cubic ScF3(110) with a tetragonal MgH2(110) overlayer; ML-r²SCAN+rVV10 (remark: this method failed a lab check); ideal work of separation: 1.34 J m-2
cubic Co2MnSi(110) with a hexagonal TiB2(10-12) overlayer; ML-r²SCAN+rVV10 (remark: this method failed a lab check); ideal work of separation: 4.13 J m-2
cubic CoSi2(111) with a tetragonal NbTe4(110) overlayer; ML-r²SCAN+rVV10 (remark: this method failed a lab check); ideal work of separation: 0.91 J m-2
Pnnm CuSe2(010) on Pm-3m SrTiO3(110); ML-r²SCAN+rVV10 (remark: this method failed a lab check); ideal work of separation: 0.44 J m-2
Cmce KO(010) on Fm-3m MgSe(100), fit 2; ML-r²SCAN+rVV10 (remark: this method failed a lab check); ideal work of separation: 0.44 J m-2
monoclinic SrNb2O6(010) with a hexagonal Si3N4(10-10) overlayer; ML-r²SCAN+rVV10 (remark: this method failed a lab check); ideal work of separation: 2.07 J m-2
rhombohedral RbLuS2(0001) with a bcc Li(111) overlayer; ML-r²SCAN+rVV10 (remark: this method failed a lab check); ideal work of separation: 0.14 J m-2
tetragonal FePt(001) with an orthorhombic YSi(010) overlayer; ML-r²SCAN+rVV10 (remark: this method failed a lab check); ideal work of separation: 3.35 J m-2
P4/mmm TiAl(101) on Fm-3m CaS(100); ML-r²SCAN+rVV10 (remark: this method failed a lab check); ideal work of separation: 0.88 J m-2
tetragonal Ti5Te4(110) with a trigonal Co2AlSi2(0001) overlayer; ML-r²SCAN+rVV10 (remark: this method failed a lab check); ideal work of separation: 1.17 J m-2
rhombohedral ZnPdF6(01-12) with a cubic LuMg(110) overlayer; ML-r²SCAN+rVV10 (remark: this method failed a lab check); ideal work of separation: 6.90 J m-2
monoclinic InTaO4(110) with an orthorhombic BaZnOS(001) overlayer; ML-r²SCAN+rVV10 (remark: this method failed a lab check); ideal work of separation: 1.09 J m-2